Machine-learning estimates, not calculations

When the (Zn_Si + Kᵢ) complex in beta-silicon nitride is calculated with ML-predicted DFT-HSE06, the binding energy for Zn_Si[0] + Kᵢ[+] ⇌ (Zn_Si–Kᵢ)[+] (energy released on pairing) is 0.62 eV.